Rough figures, taken from calculations and perturbed at random.

[approximate r2SCAN+rVV10 with HSE06 band edges] The electron barrier from the lower sheet into the upper for monolayer BN stacked on monolayer ZrNBr is 2.9 eV.
Result for monolayer Mo0.75W0.25Se2 stacked on monolayer HfSeS, approximate r2SCAN+rVV10 with HSE06 band edges level, electron barrier from the lower sheet into the upper: about 0.98 eV.
Entry for MoSeTe on Mo0.75W0.25S2: approximate r2SCAN+rVV10 with HSE06 band edges electron barrier from the lower sheet into the upper = 0.39 eV.
If you need the electron barrier from the lower sheet into the upper for monolayer ZrSeS stacked on monolayer MoTeSe, approximate r2SCAN+rVV10 with HSE06 band edges gives -0.90 eV.
The approximate r2SCAN+rVV10 with HSE06 band edges value of the electron barrier from the lower sheet into the upper for CaI2 on SbI3 is 1.43 eV.
Approximate r2SCAN+rVV10 with HSE06 band edges predicts the electron barrier from the lower sheet into the upper for monolayer MoSTe stacked on monolayer Mo0.75W0.25S2 to be 0.55 eV.
The approximate r2SCAN+rVV10 with HSE06 band edges number for the electron barrier from the lower sheet into the upper of monolayer WS2 stacked on monolayer HfS3 is 0.6 eV.
Next is monolayer BiOCl stacked on monolayer ZrNBr, where approximate r2SCAN+rVV10 with HSE06 band edges puts the electron barrier from the lower sheet into the upper at about 0.31 eV.
In the case of AlOCl on MoSi2N4, the electron barrier from the lower sheet into the upper from approximate r2SCAN+rVV10 with HSE06 band edges is 2.04 eV.
At the approximate r2SCAN+rVV10 with HSE06 band edges level, the electron barrier from the lower sheet into the upper for BiOCl on PbI2 is -0.6 eV.
The table lists the approximate r2SCAN+rVV10 with HSE06 band edges electron barrier from the lower sheet into the upper for Mo0.5W0.5Te2 on PtSSe as 0.18 eV.
With approximate r2SCAN+rVV10 with HSE06 band edges, the electron barrier from the lower sheet into the upper for monolayer PbI2 stacked on monolayer GeBi2Te4 is 0.6 eV.
System: monolayer GeBi2Te4 stacked on monolayer CdI2; functional: approximate r2SCAN+rVV10 with HSE06 band edges; electron barrier from the lower sheet into the upper: -1.64 eV.
Property: electron barrier from the lower sheet into the upper; system: monolayer MoSeTe stacked on monolayer SnS2 (remark: unreliable, as it has next to no gap); approximate r2SCAN+rVV10 with HSE06 band edges value: about 1.09 eV.
With the approximate r2SCAN+rVV10 with HSE06 band edges functional, the electron barrier from the lower sheet into the upper for monolayer Bi2Te2Se stacked on monolayer HfNBr works out to about -1.16 eV.
Entry for monolayer PtTeS stacked on monolayer CdPSe3: approximate r2SCAN+rVV10 with HSE06 band edges electron barrier from the lower sheet into the upper = about -1.4 eV.
